Estimates, from a fitted model

# ML-estimated thermal conductivity k [W/(m K)]
BaSeS3 [Pnma] | 0.92
Zn0.53Mg0.47Se | 4.82
MgGa2Te4 | 2.15
ordered Mg2Si0.25Sn0.75 | 3.84
TaCoGe | 7.9
CoPO3 | 4.10
Ti2CoS4 | 2.61
CsTePt | 3.69